These calculated values have been blurred a little, so none is exact

Compound & Space group & System & Method & Remark & Result \\
\hline
Hf0.5Zr0.5O2 in hafnia's polar orthorhombic form, with Hf and Zr in alternate (001) planes & - & first-neighbour pair formed by N on the O sublattice and Ta on the Hf sublattice & approximate HSE06 & - & pair binding energy (N_O(-1) + Ta_Hf(+1) → N_O–Ta_Hf(0)) -0.05 eV \\
monoclinic ZrO2 & P21/c & Ge on the Zr site beside Al on the Zr site & approximate HSE06 & - & 0/-1 level below the conduction band minimum 4.39 eV \\
β-Ga2O3 & - & Al_Ga-Zr_Ga pair & approximate HSE06 & - & binding energy (positive if they attract) (between neutral defects) 0.33 eV \\
zinc-blende GaSb & - & first-neighbour pair formed by Si substituting for Sb and the Ga_Sb substitutional defect & approximate HSE06 & Ga_Sb(0) may not be converged & binding energy (positive if they attract) (Ga_Sb(0) + Si_Sb(-1) → Ga_Sb–Si_Sb(-1)) 0.41 eV \\
α-quartz SiO2 & - & Ge on the Si site beside B substituting for Si & approximate HSE06 & - & 0/-1 ionization level above the VBM 1.97 eV \\
α-Al2O3 & R-3c & substitutional F on the O site and substitutional Ge on the Al site side by side & approximate HSE06 & some electrons of F_O–Ge_Al(-3) may be the host's own & 0/-3 thermodynamic level (from VBM) 7.31 eV \\
monoclinic HfO2 & P21/c & S on the O site beside La substituting for Hf & approximate HSE06 & the host may rearrange around La_Hf–S_O(+7); La_Hf–S_O(+7) may not be converged; the host may rearrange around La_Hf(+2); S_O(+8) may not be converged; a level of La_Hf–S_O may be missing & binding energy when E_F lies at the host's own trapped hole's level 0.79 eV \\
Si & Fd-3m & boron hopping via vacancies, diamond-cubic, on Si's site, paired with a vacancy of Si, charge 0, unpaired electrons: 1 & approximate HSE06 & - & migration enthalpy (in all three dimensions) 2.67 eV \\
wurtzite GaN & - & O_N substitution beside a Ge_Ga substitution & approximate HSE06 & - & binding energy (Fermi level at the valence band's top) -0.8 eV \\
4H-SiC & P63mc & single N atom replacing C paired with a vacancy on the C sublattice at nearest-neighbour distance & approximate HSE06 & - & binding energy (positive if they attract) (Fermi level at the conduction band's bottom) 1.9 eV \\
zinc-blende GaAs & F-43m & S on As's site next to S on As's site & approximate HSE06 & - & energy released by the reaction S_As(+1) + S_As(+1) → S_As–S_As(+2) -0.22 eV \\
InGaAs2 & P-4m2 & vacancy-mediated Te diffusion, ordered zinc-blende, on As's site, paired with a vacancy of As, charge +2 & approximate r2SCAN & The guest and the vacancy have formal charges of one sign, so they may repel, and be kept together only by the definition; In r2SCAN, at the highest saddle, a mostly filled level lies 0.22 eV above the host's conduction edge, so with that method's gap the defect may not hold this charge there & hopping barrier for long-range diffusion (within the (0 0 1) plane) 2.53 eV \\
quartz-type GeO2 & - & nearest-neighbor pair of a missing O atom and N at an O site & approximate HSE06 & N_O–v_O(-1) has rearranged away from the named sites & binding energy (attraction positive) for N_O(-1) + v_O(0) → N_O–v_O(-1) 0.51 eV \\
h-BN & P63/mmc & Al replacing a B atom paired with C on the B site & approximate HSE06 & - & transition level below conduction band (0/-1) 1.16 eV \\
bixbyite In2O3 & - & Sn on In's site next to Sn on In's site & approximate HSE06 & - & neutral complex dissociation energy -0.09 eV \\